Machine-learning estimates, not calculations

| compound | space group | case | theory | result |
|---|---|---|---|---|
| θ-Al2O3 | C2/m | Cl substituting for O paired with Si substituting for O | estimated HSE06 | binding energy of the complex formed via Cl_O(+1) + Si_O(0) → Cl_O–Si_O(+1) 0.52 eV |
| monoclinic ZrO2 | - | B on Zr's site next to Sr on Zr's site | ML-predicted HSE06 | stabilization energy of the pair in B_Zr(-1) + Sr_Zr(0) → B_Zr–Sr_Zr(-1) 1.94 eV |
| 4H-SiC | - | As_Si-Pt_C pair | ML-predicted HSE06 | equilibrium binding energy at mid-gap 0.68 eV |
| HfZrO4 | Pc | Sc on Zr's site next to Ta on Zr's site, an ordered alloy | estimated HSE06 | binding energy associated with Sc_Zr(-1) + Ta_Zr(+1) → Sc_Zr–Ta_Zr(0) 0.21 eV |
| In0.5Ga0.5As, with In and Ga in alternate (001) planes (the real alloy is mostly random) | - | Na on Ga's site next to Sc on Ga's site | estimated HSE06 | binding energy for all-neutral constituents 0.06 eV |
| zinc-blende GaP | - | Y on Ga's site next to interstitial Ni | ML-predicted HSE06 | binding energy (positive if they attract) (between neutral defects) 0.18 eV |
| molybdenite (MoS2) | P63/mmc | Mg at a Mo site paired with Ta replacing a Mo atom | ML-estimated HSE06 | binding energy with pair and constituents neutral 0.4 eV |
| monoclinic HfO2 | - | substitutional Ta on the Hf sublattice next to a Ni atom at an interstitial site | estimated HSE06 | binding energy (positive if they attract) (Fermi level at mid-gap) -0.16 eV |
| bixbyite In2O3 | Ia-3 | Lu_In-Si_O pair | ML-estimated HSE06 | defect-pair binding energy for Lu_In(0) + Si_O(-1) → Lu_In–Si_O(-1) -0.3 eV |
| wurtzite GaN | P63mc | La on Ga's site next to Sc on Ga's site | surrogate HSE06 | neutral binding energy 0.03 eV |
| zinc-blende GaAs | - | Cd_Ga-Li_i pair | ML-estimated HSE06 | association energy for Cd_Ga(-1) + Li_i(+1) → Cd_Ga–Li_i(0) 0.42 eV |
| crystalline InGaZnO4, with Ga and Zn ordered in rows | - | Li occupying one Zn site directly beside Ge on the In sublattice | estimated HSE06 | binding energy (attraction positive) for Ge_In(+1) + Li_Zn(0) → Ge_In–Li_Zn(+1) 0.12 eV |
| hexagonal BN | - | substitutional yttrium on the boron sublattice beside magnesium substituting for boron | ML-HSE06 | binding energy (positive if they attract) (Mg_B(-1) + Y_B(0) → Mg_B–Y_B(-1)) 0.64 eV |
| rock-salt MgO | - | Be at a site normally held by Mg paired with the Cl_O substitutional defect at nearest-neighbour distance | ML-predicted HSE06 | binding energy (positive if they attract) (between neutral defects) 1.77 eV |
| zinc-blende AlAs | - | H at an interstitial site in the first coordination shell of an extra K atom between lattice sites | ML-estimated HSE06 | fixed-charge binding energy for H_i(-1) + K_i(+1) → H_i–K_i(0) 0.73 eV |
| monoclinic Ga2O3 | - | Li at an interstitial site with Na at an interstitial site as its nearest neighbour | estimated HSE06 | binding energy associated with Li_i(+1) + Na_i(+1) → Li_i–Na_i(+2) -0.19 eV |
| wurtzite BeO | - | nearest-neighbor pair of Cl at an O site and a Ca atom occupying a Be site | surrogate HSE06 | binding energy (attraction positive) for Ca_Be(0) + Cl_O(-1) → Ca_Be–Cl_O(-1) 1.6 eV |
| C | Fd-3m | nearest-neighbor pair of W substituting for C and P on the C site | ML-HSE06 | binding energy (positive if they attract) (between neutral defects) 1.35 eV |
| rutile TiO2 | - | Mg on the Ti site beside Hf at a Ti site | ML-predicted HSE06 | binding energy for Hf_Ti(0) + Mg_Ti(0) → Hf_Ti–Mg_Ti(0) 0.05 eV |
| c-Si | - | N interstitial paired with the vanadium interstitial | estimated HSE06 | Eb (p-type limit, EF = Ev, positive = bound) 1.2 eV |
| rutile GeO2 | P42/mnm | Y-on-Ge substitution as a nearest neighbour of Se occupying one O site | surrogate HSE06 | binding energy in the neutral charge state 1.06 eV |
| wurtzite ZnO | - | I_O-V_Zn complex | ML-estimated HSE06 | neutral binding energy 4.9 eV |
| zinc-blende InP | - | single Mo atom replacing In with a single Si atom replacing P as its nearest neighbour | estimated HSE06 | binding energy of the +1 complex 1.01 eV |
| cubic Sc2O3 | - | S on O's site next to a vacancy of Sc | ML-predicted HSE06 | defect-pair binding energy for S_O(+2) + v_Sc(+1) → S_O–v_Sc(+3) 6.38 eV |